Calculated results with some random noise added

formula & system & functional & result \\
\hline
diamond (C) & Ge on C's site next to interstitial C & approximate HSE06 & ε(0/-1) above the valence band maximum 3.17 eV \\
α-Al2O3 & N on O's site next to a vacancy of O & approximate HSE06 & transition level above valence band (0/-1) 5.12 eV \\